Machine-learning estimates, not calculations

Formula & Space group & Case & Theory & Remark & Transition level for 0/-1 relative to the VBM [eV] \\
\hline
α-Al2O3 & R-3c & Mg at an Al site beside Be replacing an Al atom & ML-HSE06 & shallow levels aren't counted & 1.35 \\